Surrogate-model predictions

## monoclinic HfO2, Be dopant on a Hf site complexed with a F dopant on an O site
ML-HSE06 results
binding energy (positive if they attract) (between neutral defects): 4.92 eV